Surrogate-model predictions

TmIn3(111) grown on AgScSe2(10-10) by ML-predicted r2SCAN+rVV10 (remark: this method failed a lab check: work of separation) -> interface separation energy 1.14 J/m²